Surrogate-model predictions for real and hypothetical materials (not simulated directly).

- tetragonal Ti4Mn3BeAl8S16 [P4], Sr substitutional on Mn (Sr_Mn), under the most favorable growth conditions for the defect: ML-r²SCAN with HSE06 band edges (remark: further charges may be stable) defect formation energy with EF halfway between the VBM and CBM 1.86 eV
- trigonal BaSr2As2 [P-3m1], Mo substitutional on As (Mo_As), under the most favorable growth conditions for the defect: ML-r²SCAN+rVV10 with HSE06 band edges (remark: further charges may be stable) defect formation energy with EF halfway between the VBM and CBM 3.05 eV
- rhombohedral CdAs [R3m], vacancy on the As sublattice (V_As), under the most favorable growth conditions for the defect: ML-r²SCAN with HSE06 band edges (remark: further charges may be stable) defect formation energy with EF halfway between the VBM and CBM 1.17 eV
- orthorhombic In4Al3P7 [Imm2], antisite Al on the In sublattice (Al_In), under the most favorable growth conditions for the defect: ML-r²SCAN+rVV10 with HSE06 band edges (remark: further charges may be stable) defect formation energy with EF halfway between the VBM and CBM -0.03 eV